A fitted model's guesses for possibly hypothetical materials:

compound, symmetry, system, theory, result
tetragonal Rb₂TlCd₂F₇, I4/mmm, -, ML-r²SCAN, B0 53 GPa
Ni4SnBi, Pmn21, (120) surface, ML-RPBE, RPBE adsorption energy of H -0.5 eV